This document contains no calculations or measurements, only machine-learned estimates of what each named method would give. Some random noise has been added.

Entry for Au at an interstitial site sitting between the ScGa film and the SiGe(110) surface (remark: an idealized interface): ML-estimated r2SCAN best-site segregation energy (interface minus semiconductor interior) = about -2.17 eV.
The ML-estimated r2SCAN data give the solute segregation energy (energy with the dopant at its preferred interface site less that with it in the semiconductor) for the Pd_i defect at the plane of contact between HfGe and Si(001) (remark: an idealized interface) as -2.2 eV.
Here the dopant segregation energy (best interface site relative to the semiconductor interior, negative if the interface is preferred) for the Ge-on-Si substitution placed at the PtSn-on-Si(110) interface (remark: an idealized interface) is given by ML-estimated r2SCAN as about -0.46 eV.
For the S-on-Si substitution placed at the IrGe-on-Si(111) interface (remark: an idealized interface), ML-estimated r2SCAN gives the segregation energy (best interface site versus semiconductor bulk, negative values favour pile-up) as -1.7 eV.
The ML-estimated r2SCAN value of the best-site segregation energy (interface minus semiconductor interior) for an extra C atom between lattice sites in the interfacial region of amorphous In0.8Nb0.2O1.7/Si(001) (remark: an idealized interface; a learned potential made the glass) is -2.7 eV.
